Lab notebook, p. 12: NbPt8, ML-estimated highest Γ-point phonon frequency = 5.8 THz
Q: What is the ML-estimated highest zone-centre phonon frequency of iron(III) selenide?
A: 290 cm⁻¹.